Estimates, from a fitted model

Table. ML-estimated heat of formation [eV/atom].
ErRhO3 [Pnma] | -2.52
Al4Tm | -0.32
Dy3SbAs4 | -1.15
TiAg2GeO5 | -1.77
SnNi0.96Ag0.04 [P213] | -0.28
Zr0.97Sn0.03Se2 | -1.49
TaGa1.66Cu0.34 | -0.27
Sn2RuI7 | -0.38
Rb13Mn4Br21 | -1.81
BiBr13CsK3Mn3 | -1.43
YWN3 [R3c] | -1.08
Be3P2 | -0.49
Ca3Ru2 | -0.03
Rb6Co2Te3W3O20 | -1.88
Te3Zr5 | -0.87
Sc4AsO8F [Pna2_1] | -3.35